Approximate values from a learned model for real and hypothetical materials (not simulated directly)

At the ML-r2SCAN+U level, cubic Sr4Ti3TaO12 in #229 shows a formation enthalpy of -3.45 eV atom⁻¹.